Task: estimate the ML-r²SCAN with hybrid band edges result for amorphous B0.6Ta0.4O1.9 on GaN (remark: a learned potential made the glass; this method failed a lab check).
Answer: electron injection barrier 1.90 eV

Task: estimate the ML-r²SCAN with hybrid band edges result for a 4H-SiC channel with a Tb₀.₆Ge₀.₄O₁.₇ dielectric (remark: a learned potential made the glass; this method failed a lab check; 4f levels left out).
Answer: electron injection barrier 0.25 eV

Task: estimate the ML-r²SCAN with hybrid band edges result for a 4H-SiC channel with an Al₀.₇Hf₀.₃N₁.₁ dielectric (remark: a learned potential made the glass; this method failed a lab check).
Answer: electron injection barrier 0.03 eV

Q: What does ML-r²SCAN with hybrid band edges give for a 4H-SiC channel with a Tb₀.₈Mg₀.₂O₁.₄ dielectric (remark: a learned potential made the glass; this method failed a lab check; 4f levels left out)?
A: The electron injection barrier is -0.16 eV.

Task: estimate the ML-r²SCAN with hybrid band edges result for amorphous Ca2Sc2O5 on monolayer MoS2 (remark: a learned potential made the glass; this method failed a lab check).
Answer: electron injection barrier 3.37 eV

Q: What does ML-r²SCAN with hybrid band edges give for a GaN channel with a Be₀.₉In₀.₁O₁.₀₅ dielectric (remark: a learned potential made the glass; this method failed a lab check)?
A: The electron injection barrier is 1.50 eV.

Q: What does ML-r²SCAN with hybrid band edges give for amorphous La0.8Hf0.2O1.6 on GaN (remark: a learned potential made the glass; this method failed a lab check)?
A: The electron injection barrier is 1.79 eV.

Q: What does ML-r²SCAN with hybrid band edges give for a SiGe channel with a Zr₀.₄Si₀.₆O₂ dielectric (remark: a learned potential made the glass; this method failed a lab check)?
A: The electron injection barrier is 2.54 eV.

Q: What does ML-r²SCAN with hybrid band edges give for amorphous Nb0.6Hf0.4O1.4N0.6 on monolayer MoS2 (remark: a learned potential made the glass; this method failed a lab check)?
A: The electron injection barrier is 0.44 eV.

Q: What does ML-r²SCAN with hybrid band edges give for amorphous Ba2In2O5 on GaP (remark: a learned potential made the glass; this method failed a lab check)?
A: The electron injection barrier is -0.34 eV.

Task: estimate the ML-r²SCAN with hybrid band edges result for a Ge channel with a Mg₀.₇Pa₀.₃O₁.₄₅ dielectric (remark: a learned potential made the glass; this method failed a lab check).
Answer: electron injection barrier 2.60 eV

Task: estimate the ML-r²SCAN with hybrid band edges result for a GaN channel with a Ge₀.₉Hf₀.₁O₁.₂₂N₀.₅₂ dielectric (remark: a learned potential made the glass; this method failed a lab check).
Answer: electron injection barrier 0.78 eV

Q: What does ML-r²SCAN with hybrid band edges give for a 3C-SiC channel with a Sc₀.₇Mg₀.₃O₁.₃₅ dielectric (remark: a learned potential made the glass; this method failed a lab check)?
A: The electron injection barrier is 2.78 eV.

Task: estimate the ML-r²SCAN with hybrid band edges result for a GaN channel with a Ga₀.₇Al₀.₃O₁.₅ dielectric (remark: a learned potential made the glass; this method failed a lab check).
Answer: electron injection barrier 0.89 eV

Q: What does ML-r²SCAN with hybrid band edges give for amorphous Sc1O0.91N0.39 on 4H-SiC (remark: a learned potential made the glass; this method failed a lab check)?
A: The electron injection barrier is -0.02 eV.

Q: What does ML-r²SCAN with hybrid band edges give for an AlGaAs₂ channel with a LaNbO₄ dielectric (remark: a learned potential made the glass; this method failed a lab check)?
A: The electron injection barrier is 0.65 eV.

Task: estimate the ML-r²SCAN with hybrid band edges result for a monolayer MoSe₂ channel with a TaTbO₄ dielectric (remark: a learned potential made the glass; this method failed a lab check; 4f levels left out).
Answer: electron injection barrier 1.89 eV

Q: What does ML-r²SCAN with hybrid band edges give for a monolayer MoS₂ channel with a La₀.₆Hf₀.₄O₁.₄₆N₀.₁₆ dielectric (remark: a learned potential made the glass; this method failed a lab check)?
A: The electron injection barrier is 3.27 eV.

Task: estimate the ML-r²SCAN with hybrid band edges result for a GaN channel with a Zr₀.₆Zn₀.₄O₁.₆ dielectric (remark: a learned potential made the glass; this method failed a lab check).
Answer: electron injection barrier 1.21 eV

Task: estimate the ML-r²SCAN with hybrid band edges result for amorphous Y0.6Al0.4O1.5 on monolayer MoTe2 (remark: a learned potential made the glass; this method failed a lab check).
Answer: electron injection barrier 2.56 eV

Task: estimate the ML-r²SCAN with hybrid band edges result for a Ge channel with a Hf₀.₈Be₀.₂O₁.₈ dielectric (remark: a learned potential made the glass; this method failed a lab check).
Answer: electron injection barrier 2.85 eV

Q: What does ML-r²SCAN with hybrid band edges give for amorphous Sr0.7Hf0.3O1.3 on InGaAs2 (remark: a learned potential made the glass; this method failed a lab check)?
A: The electron injection barrier is 2.41 eV.

Task: estimate the ML-r²SCAN with hybrid band edges result for a Si channel with an Er₀.₇Zr₀.₃O₁.₆₅ dielectric (remark: a learned potential made the glass; this method failed a lab check; 4f levels left out).
Answer: electron injection barrier 1.61 eV

Task: estimate the ML-r²SCAN with hybrid band edges result for a monolayer WS₂ channel with a Ta₀.₇Si₀.₃O₂.₃₅ dielectric (remark: a learned potential made the glass; this method failed a lab check).
Answer: electron injection barrier 0.77 eV

Q: What does ML-r²SCAN with hybrid band edges give for amorphous La2Si2O7 on GaN (remark: a learned potential made the glass; this method failed a lab check)?
A: The electron injection barrier is 2.79 eV.

Task: estimate the ML-r²SCAN with hybrid band edges result for a monolayer WSe₂ channel with a Nd₂O₃ dielectric (remark: a learned potential made the glass; this method failed a lab check; 4f levels left out).
Answer: electron injection barrier 2.74 eV

Q: What does ML-r²SCAN with hybrid band edges give for an InGaAs₂ channel with a Ba₂Ga₂O₅ dielectric (remark: a learned potential made the glass; this method failed a lab check)?
A: The electron injection barrier is 1.96 eV.

Q: What does ML-r²SCAN with hybrid band edges give for a GaN channel with an Al₀.₅Ta₀.₅O₁.₇₁N₀.₁₉ dielectric (remark: a learned potential made the glass; this method failed a lab check)?
A: The electron injection barrier is 1.58 eV.

Q: What does ML-r²SCAN with hybrid band edges give for a monolayer MoS₂ channel with a Sc₀.₇Hf₀.₃O₁.₄₁N₀.₁₆ dielectric (remark: a learned potential made the glass; this method failed a lab check)?
A: The electron injection barrier is 2.51 eV.

Task: estimate the ML-r²SCAN with hybrid band edges result for an InP channel with a Ti₀.₆Sc₀.₄O₁.₈ dielectric (remark: a learned potential made the glass; this method failed a lab check).
Answer: electron injection barrier 1.56 eV

Task: estimate the ML-r²SCAN with hybrid band edges result for a GaN channel with a Ti₀.₁Hf₀.₉O₂ dielectric (remark: a learned potential made the glass; this method failed a lab check).
Answer: electron injection barrier 1.55 eV

Task: estimate the ML-r²SCAN with hybrid band edges result for amorphous Ho0.7Ga0.3O1.5 on GaAs (remark: a learned potential made the glass; this method failed a lab check; 4f levels left out).
Answer: electron injection barrier 1.42 eV